formula  method  remark  unrelaxed work of separation [J/m²]
amorphous HfO2–Pt3Co interface  ML-r2SCAN meta-GGA  a learned potential made the glass  1.67
amorphous ZrO2–crystalline NiRh interface  ML-r2SCAN meta-GGA  a learned potential made the glass  1.50
amorphous ZrO2–crystalline AlMo interface, with 2 O/nm² at the interface  ML-r2SCAN meta-GGA  a learned potential made the glass  2.95
amorphous HfO2–largely disordered Mo3Pt interface, with 4.5 O/nm² at the interface  ML-r2SCAN meta-GGA  a learned potential made the glass  3.08
amorphous Al2O3–largely disordered Zr3Ti interface, with 2 O/nm² at the interface  ML-r2SCAN meta-GGA  a learned potential made the glass  3.66
amorphous ZrO2–crystalline HfAlC2 interface, with 2 O/nm² at the interface  ML-r2SCAN meta-GGA  a learned potential made the glass  4.18
amorphous HfSiO4–Sr3Hf interface  ML-r2SCAN meta-GGA  a learned potential made the glass  2.74
amorphous HfO2–crystalline Ti3TaN4 interface, with 4.5 O/nm² at the interface  ML-r2SCAN meta-GGA  a learned potential made the glass  4.66
amorphous Al2O3–PtSr interface  ML-r2SCAN meta-GGA  a learned potential made the glass  1.75
crystalline RhW on amorphous ZrO2  ML-r2SCAN meta-GGA  a learned potential made the glass  2.86
amorphous ZrO2–CoIr interface, with 4.5 O/nm² at the interface  ML-r2SCAN meta-GGA  a learned potential made the glass  2.37
V3Mn on amorphous SiO2  ML-r2SCAN meta-GGA  a learned potential made the glass  2.24
Sb3Be on amorphous HfO2  ML-r2SCAN meta-GGA  a learned potential made the glass  1.55
crystalline ZnAlN2 on amorphous Al2O3  ML-r2SCAN meta-GGA  a learned potential made the glass  2.33
amorphous Al2O3–BeZn interface, with 4.5 O/nm² at the interface  ML-r2SCAN meta-GGA  a learned potential made the glass  3.31
amorphous ZrO2–TiSi interface, with 7 O/nm² at the interface  ML-r2SCAN meta-GGA  a learned potential made the glass  3.39
amorphous ZrO2–crystalline NbTa interface  ML-r2SCAN meta-GGA  a learned potential made the glass  3.52
amorphous HfO2–largely disordered Ca3Sc interface, with 4.5 O/nm² at the interface  ML-r2SCAN meta-GGA  a learned potential made the glass  3.47
amorphous ZrO2–largely disordered HfPt interface  ML-r2SCAN meta-GGA  a learned potential made the glass  4.46
amorphous HfO2–crystalline MoN interface, with 4.5 O/nm² at the interface  ML-r2SCAN meta-GGA  a learned potential made the glass  3.73
BiLa on amorphous HfO2 with 2 O/nm² between them  ML-r2SCAN meta-GGA  a learned potential made the glass  2.79
amorphous Al2O3–Re3Hf interface  ML-r2SCAN meta-GGA  a learned potential made the glass  3.04
amorphous SiO2–largely disordered BaZr interface  ML-r2SCAN meta-GGA  a learned potential made the glass  3.04
amorphous Al2O3–crystalline HfW interface, with 4.5 O/nm² at the interface  ML-r2SCAN meta-GGA  a learned potential made the glass  2.90